Learned estimates of DFT results for known or invented materials (not simulated directly).

ML-r2SCAN+rVV10 with HSE06 band edges run on WO3 (010)/Co (0001) interface finished: E_c − E_F at the interface = -0.05 eV